Machine-learning estimates, not calculations

At the ML-predicted r2SCAN+rVV10 level, Mo (110) (Im-3m) grown on CrO2 (101) (P4_2/mnm) shows a work of separation of 3.68 J/m².
At the ML-predicted r2SCAN+rVV10 level, ZrSiS (001) (P4/nmm) grown on HfB12 (100) (Fm-3m) shows a work of separation of 1.56 J/m².
At the ML-predicted r2SCAN+rVV10 level, P4/nmm BiOI(001) on P-3m1 CaCd2Sb2(0001) shows a work of separation of 0.31 J/m².
At the ML-predicted r2SCAN+rVV10 level, Sc(0001) on CaSnO3(001) (orthorhombic perovskite structure) (remark: this method failed a lab check: a work of adhesion's change between two substrates) shows a work of separation of 5.09 J/m².